- melt-quenched amorphous Ge-Se-Sb (35 at.% Se and 21 at.% Sb, balance Ge): ML-r²SCAN+rVV10 (remark: a learned potential made the glass) density ρ 5.2 g/cm^3
- Ca(001)/N-terminated TaN(0001) (tungsten carbide type) stack: ML-r²SCAN+rVV10 (remark: this method failed a lab check) ideal work of separation (W_sep) 3.6 J/m2
- potassium copper sulfide K₂Cu₄S₃ in No. 12: ML-r2SCAN meta-GGA hole effective mass mh* 0.5 m₀
- calcium yttrium palladium oxide CaY₂PdO₅ in No. 161: ML-r2SCAN meta-GGA static εr 18
- K5Al24In15Te4 in I4mm: ML-r2SCAN meta-GGA predicted band gap 0.0 eV
- rhombohedral KErTe₂(0001) on top of hexagonal MoTe₂(0001): ML-r²SCAN+rVV10 with HSE06 band edges (remark: 4f levels left out) valence band lineup (KErTe₂ measured from MoTe₂) 1.2 eV
- Sr2YSbO6 in P21/c, N on O's site: ML-DD-RSH-CAM (remark: further charges may be stable) acceptor level (0/−) above Ev 3.8 eV
- BaPd3In2 in Cmmm, (130) surface: ML-r2SCAN meta-GGA surface energy γ 0.8 J/m2
- amorphous Ge50Si14Se26Te10: ML-HSE06 hybrid DFT (remark: a learned potential made the glass) predicted gap without tail states 1.6 eV
- CoSi₂(111)/1L MoTe₂ junction: ML-r²SCAN+rVV10 with HSE06 band edges (remark: this method failed a lab check) n-type Schottky barrier 1.1 eV
- amorphous Zr53Ti37Ta10 oxide: ML-r²SCAN with HSE06's shift (remark: a learned potential made the glass; this method failed a lab check) predicted optical gap E_opt from Tauc extrapolation 4.3 eV
- (110)-oriented UAs₄S₁₂ surface in No. 88: ML-r2SCAN meta-GGA surface energy γ 0.1 J/m2
- (10-1)-oriented Ti₇O₉N₂ surface in No. 12: ML-r2SCAN meta-GGA surface energy γ 1.0 J/m2
- 4H-SiC(000-1)/Ca₅Si₃ interface: ML-r²SCAN with HSE06 band edges (remark: this method failed a lab check) n-type Schottky barrier 2.4 eV
- InGaAs₂(110)/VPd₂ interface: ML-r²SCAN with HSE06 band edges (remark: this method failed a lab check) n-type Schottky barrier 0.0 eV
- ZnO(000-1)/CoAl interface: ML-r²SCAN with HSE06 band edges (remark: this method failed a lab check) n-type Schottky barrier -0.1 eV